Estimates from a network trained on simulations for materials that may not exist

| Crystal | Symmetry | Method | Result |
|---|---|---|---|
| BaSr2Pt | Cmcm | ML-r2SCAN+rVV10 | modulus of elasticity in shear 10.6 GPa |
| trigonal Pd3GeSe5 (10-12) | P31m | an ML model of the study of adsorption in HSE06+D4 (starting from r2SCAN's structures) | energy change on carbon adsorption using the HSE06 hybrid functional with Grimme's D4 dispersion 4.04 eV |